Estimated by a model fitted to DFT

| Formula | Method | Remark | Result |
|---|---|---|---|
| Sr(111) on NaF(110) (rock salt structure) | ML-r2SCAN+rVV10 | this method failed a lab check: a work of adhesion's change between two substrates | interface separation energy 0.56 J m-2 |
| Fm3̄m SrTe(100) on Fm3̄m NaI(110) | ML-r2SCAN+rVV10 | - | work of separation per unit area 0.3 J m-2 |
| Pbcn Mo₂C(010) on I4/mmm TiGa₃(101) | ML-r2SCAN+rVV10 | - | work of separation per unit area 4.11 J m-2 |
| P6₃/mmc Mg(101̄0) on Pnnm CrB₄(001) | ML-r2SCAN+rVV10 | - | work of separation per unit area 2.41 J m-2 |